Rough figures, taken from calculations and perturbed at random.

In the case of Br as an interstitial at the interface of GaAs on Ge(110) (1.46×10¹⁴ per cm²) (remark: another sort of site lies lower), the segregation energy (from the interior of Ge) from approximate r2SCAN is about -0.37 eV.
The approximate r2SCAN segregation energy (from the interior of Si0.5Ge0.5) for S in place of Ge or Si at the interface of Si0.5Ge0.5 on Ge(001) (1.55×10¹⁴ per cm²) (remark: the alloy is an ordered stand-in) is about 0.03 eV.
Result for O as an interstitial at the interface of GaAs on Ge(110) (1.46×10¹⁴ per cm²), approximate r2SCAN level, segregation energy (from the interior of Ge): about -0.21 eV.
With exchange and correlation described by approximate HSE06, the segregation energy (from the interior of Ge) for substitutional Be on Ge or Si sites at the Ge/Si(001) interface (1.69×10¹⁴ per cm²) is 0.2 eV.
